These calculated values have been blurred a little, so none is exact

wurtzite AlN (P63mc), C on N's site next to Si on Al's site by approximate HSE06 -> association energy for C(N)^{•} + Si(Al)^{•} ⇌ (C(N)-Si(Al))^{••} (energy cost of separating the pair) -0.26 eV
ZrSiO4 (I41/amd), N on O's site next to Y on Zr's site by approximate HSE06 (remark: N_O–Y_Zr(+4) may not be converged; the host may rearrange around N_O–Y_Zr(+4); N_O(+5) can rearrange into a lower defect; N_O(+5) may not be converged; the host may rearrange around N_O(+5)) -> association energy for N(O)^{•••••} + Y(Zr)′ ⇌ (N(O)-Y(Zr))^{••••} (energy cost of separating the pair) 1.96 eV